In place of calculations or measurements, all entries below give a machine-learned model's estimate of what the named method would yield. Some random noise has been added.

In ML-predicted r2SCAN, the segregation energy associated with Mn at an interstitial site at the interface that Si(111) forms with ZrMo2 (remark: an idealized interface) is -2.6 eV.
As for monolayer MoTe2 containing the Hf adatom and a single C atom replacing Te as nearest neighbours, the binding energy (energy released when two neutral defects form a neutral pair) with ML-predicted HSE06 comes out at 0.9 eV.
Modelling S occupying one Si site located at the Si(001)/amorphous La0.8Si0.2O1.6 boundary (remark: an idealized interface; a learned potential made the glass) with ML-predicted r2SCAN, one finds that the interfacial segregation energy (energy at the preferred interface site, taking the semiconductor interior as zero) is -2.4 eV.
The value we adopt for the ML-predicted r2SCAN relaxed work of adhesion of the Ga(010)/4H-type SiC(11-20) junction incorporating 10.3 atoms of S per square nanometre (remark: not checked against measurements) is about 1.0 J/m².
As for the Sn(100)/rock salt-type ZrN(001) interface with 8.6e14 H atoms per square centimetre (remark: this method has passed no lab check, and failed one on pairs that react), the relaxed separation work (lower of the values for leaving the impurity on the film or on the substrate) with ML-predicted r2SCAN+rVV10 comes out at about 1.2 J/m2.
At the ML-predicted r2SCAN level, the minimum segregation energy (interface minus semiconductor interior, at the most favourable site) for W at an interstitial site at the buried interface of Li-covered Si(111) (remark: an idealized interface) is -0.6 eV.
